Ga₆CoMn₂₂ (space group Fm3̄m, No. 225) by ML-r²SCAN => product of electrical resistivity ρ and carrier mean free path λ 20.8 ×10⁻¹⁶ Ω m²
Zn₅AgAu (space group P4/mmm, No. 123) by ML-r²SCAN => product of electrical resistivity ρ and carrier mean free path λ 9.4 ×10⁻¹⁶ Ω m²
InTiB (space group Cmmm, No. 65) by ML-r²SCAN => product of electrical resistivity ρ and carrier mean free path λ 16.4 ×10⁻¹⁶ Ω m²
CuZnRuO4 (space group Imma) by ML-r2SCAN+U => product of electrical resistivity ρ and carrier mean free path λ 199 ×10⁻¹⁶ Ω m²
Ba₅Ni₃La₂ (space group P4̄m2, No. 115) by ML-r²SCAN => product of electrical resistivity ρ and carrier mean free path λ 38.5 ×10⁻¹⁶ Ω m²
NiAgSi4 (space group Pbcn) by ML-r²SCAN => product of electrical resistivity ρ and carrier mean free path λ 21.3 ×10⁻¹⁶ Ω m²
Sn₁₂Ag₁₈CaBa₂Ge₂N₄ (space group P6̄m2, No. 187) by ML-r²SCAN => product of electrical resistivity ρ and carrier mean free path λ 27.5 ×10⁻¹⁶ Ω m²
Sc₄SbPt₃ (space group R3̄m, No. 166) by ML-r²SCAN => product of electrical resistivity ρ and carrier mean free path λ 14.4 ×10⁻¹⁶ Ω m²